Compound & Space group & Theory & DD-r2SCANH minimum direct gap minus fundamental gap [eV] \\
\hline
Y3V3S4O8 & I-42m, #121 & ML-DD-r2SCANH with spin-orbit coupling & 0.032 \\
Ra3La4O9 & I4/mmm, #139 & ML-DD-r2SCANH with spin-orbit coupling & 0.037 \\
Ga2Bi6MoO15 & P42/nbc, #133 & ML-DD-r2SCANH with spin-orbit coupling & 0.066 \\
LaGeS3 & P21/c, #14 & ML-DD-r2SCANH with spin-orbit coupling & 0.252 \\
Tl2BaO4 & C2, #5 & ML-DD-r2SCANH with spin-orbit coupling & 0.081 \\
Rb2YScSi4O12 & P21/m & ML-DD-r2SCANH with spin-orbit coupling & 0.020 \\
SrMg3O4 & Pm-3m, #221 & ML-DD-r2SCANH & 0.118 \\
ZnAl2SnN4 & Pmn21, #31 & ML-DD-r2SCANH with spin-orbit coupling & 0.000 \\
RbTlBaO3 & C2/c & ML-DD-r2SCANH with spin-orbit coupling & 0.027 \\
Ba3Y3Si4Ag3S15 & P21/c & ML-DD-r2SCANH with spin-orbit coupling & 0.037 \\
Li3CaYSnN4 & C2/m, #12 & ML-DD-r2SCANH with spin-orbit coupling & 0.016 \\
AcScSe3 & Cmcm & ML-DD-r2SCANH with spin-orbit coupling & 0.292 \\
NiMoO4 & P2/c & ML-DD-r2SCANH with spin-orbit coupling & 0.069 \\
RbInCaO3 & P21/c, #14 & ML-DD-r2SCANH with spin-orbit coupling & 0.013 \\
Li4Fr5CuFe4In10Te24 & P1 & ML-DD-r2SCANH with spin-orbit coupling & 0.039 \\
Rb2S & Pnma, #62 & ML-DD-r2SCANH with spin-orbit coupling & 0.007 \\
NaCu5S3 & Pmma, #51 & ML-DD-r2SCANH with spin-orbit coupling & 0.020 \\
Ba2La2O5 & C2/m, #12 & ML-DD-r2SCANH with spin-orbit coupling & 0.092 \\
Sc2Si2O7 & P21/c, #14 & ML-DD-r2SCANH with spin-orbit coupling & 0.040 \\
Ca4ZrSnO7 & P-1 & ML-DD-r2SCANH with spin-orbit coupling & 0.069 \\
CsTlHgO3 & C2/c, #15 & ML-DD-r2SCANH with spin-orbit coupling & 0.040 \\
Ag2BeSnS4 & I-4, #82 & ML-DD-r2SCANH with spin-orbit coupling & 0.002 \\
KHfAl2CuSe6 & P-1, #2 & ML-DD-r2SCANH & 0.029 \\
K3SnSe3 & C2/c & ML-DD-r2SCANH with spin-orbit coupling & 0.014 \\
NaGaTiGeO6 & P1, #1 & ML-DD-r2SCANH with spin-orbit coupling & 0.067 \\
RbBiO2 & C2/c, #15 & ML-DD-r2SCANH with spin-orbit coupling & 0.035 \\
Ca2Lu2S5 & C2/m, #12 & ML-DD-r2SCANH with spin-orbit coupling & 0.399 \\
ZnF2 & P42/mnm, #136 & ML-DD-r2SCANH with spin-orbit coupling & 0.084 \\
Sr2ZnTeS5 & Cmc21, #36 & ML-DD-r2SCANH with spin-orbit coupling & 0.195 \\
Ba2YTaO6 & P21/c, #14 & ML-DD-r2SCANH with spin-orbit coupling & 0.008 \\
MgGa2SnN4 & I-4, #82 & ML-DD-r2SCANH with spin-orbit coupling & 0.000 \\
Fr3Ag3W2O6F6 & R-3 & ML-DD-r2SCANH with spin-orbit coupling & 0.129 \\